Machine-learning estimates, not calculations

ML-predicted r²SCAN+rVV10 gives a film of orthorhombic barium titanate (010) on cubic rubidium fluoride (100) a work of interfacial separation of 0.68 J m-2.